Properties predicted by machine learning for materials that may not exist (not calculations)

We ran ML-r2SCAN meta-GGA on a TaNi₂Ga/InGaAs₂(001) Schottky junction and found that its γ_int is 0.9 J m⁻². When Zn2YTe3 in C2/m is calculated with ML-HSE06 with spin–orbit coupling, the conduction-band effective mass is 0.5 m0. We ran ML-HSE06 hybrid DFT on CsPo₂O₆ in Fd-3m, no. 227 and found that its predicted bandgap energy is 0.0 eV. When an O antisite on the Po site in AcGaO₂Po in P2₁/m, no. 11 is calculated with ML-HSE06 hybrid DFT (remark: further charges may be stable), the (-/0) charge transition level above the VBM is 1.2 eV. When CuPtF6 in Cc is calculated with ML-r2SCAN meta-GGA, the total (electronic + ionic) dielectric constant is 5.8. We ran ML-r²SCAN+rVV10 on C₁₈F₁₆ in P-1, no. 2 and found that its effective hole mass is 7 m0. When Fe in Mo at 400 K is calculated with ML-r2SCAN meta-GGA, the grain boundary segregation free energy is -0.7 eV. We ran ML-r2SCAN meta-GGA on a MnOF(100) slab in P2₁/c, no. 14 and found that its valence band maximum below the vacuum level is 6.9 eV. When Mn₃MoO₆ in R-3, no. 148 is calculated with ML-r²SCAN, with HSE06's ε∞, the total (electronic + ionic) dielectric constant is 37. When Gd on Hg's site in Hg2BeTe3 in Cmc21 (in the growth that favours it most) is calculated with ML-r²SCAN+rVV10 with HSE06 band edges (remark: further charges may be stable), the defect formation energy with EF halfway between the VBM and CBM is 1.3 eV. We ran ML-r²SCAN+rVV10 with HSE06 band edges on an YSb(100)/ilmenite-type CaSnO₃(10-14) stack (remark: this method failed a lab check) and found that its electron injection barrier is 0.7 eV. When Ni₂Co₆C in Fm-3m, no. 225 is calculated with ML-r2SCAN meta-GGA, the predicted bandgap energy is 0.0 eV. We ran ML-r2SCAN meta-GGA on CsZr2(PO4)3 in P4/ncc and found that its total (electronic + ionic) dielectric constant is 10. We ran ML-HSE06 hybrid DFT on a TeSeO₄(010) slab in Ima2, no. 46 (from the bulk band edges) and found that its valence band maximum below the vacuum level is 8.2 eV. We ran ML-HSE06 hybrid DFT on a vacant N site in Ba₇GeN₆ in Pbcn, no. 60 (remark: further charges may be stable) and found that its (0/+) charge transition level above the VBM is 1.8 eV. When Pt₂Si₃(10-10) grown on Ti(0001), coincidence cell 2 is calculated with ML-r²SCAN+rVV10 (remark: this method failed a lab check), the interfacial work of separation is 4.0 J m⁻². When N in the Mo matrix (T = 450 K) is calculated with ML-r2SCAN meta-GGA, the grain boundary segregation free energy is -2.2 eV. When Li₂(OH)I in Pnma, no. 62 is calculated with ML-HSE06 hybrid DFT, the formation energy per atom is -1.5 eV per atom. When a substitutional S impurity at the F site in CH₁₀AlFN₂O₆P₂ in Cmcm, no. 63 is calculated with ML-HSE06 hybrid DFT (remark: further charges may be stable), the (-/0) charge transition level above the VBM is 3.7 eV. We ran ML-r²SCAN+rVV10 on the (11-20) surface of HgInPSe in R3m and found that its valence band maximum below the vacuum level is 5.5 eV. When a neutral vacant Se site in GaCaSe₃ in P-31m, no. 162 (Se-rich) is calculated with ML-r²SCAN+rVV10, the ΔEf is 0.4 eV. We ran ML-HSE06 with spin–orbit coupling on the In₀.₃₇₅Al₀.₆₂₅As₀.₃₇₅Sb₀.₆₂₅/In₀.₁₈₇₅Al₀.₈₁₂₅As₀.₁₂₅Sb₀.₈₇₅ interface, pseudomorphic on InAs(001) (remark: this method failed a lab check) and found that its conduction band lineup (In₀.₁₈₇₅Al₀.₈₁₂₅As₀.₁₂₅Sb₀.₈₇₅ measured from In₀.₃₇₅Al₀.₆₂₅As₀.₃₇₅Sb₀.₆₂₅) is 0.3 eV. When the NbS₂H₂ homobilayer is calculated with ML-r²SCAN+rVV10 (remark: this method failed a lab check), the work of adhesion is 0.33 J m⁻². We ran ML-HSE06 hybrid DFT on KPd₂S₃ in R-3m, no. 166 and found that its predicted bandgap energy is 1.7 eV.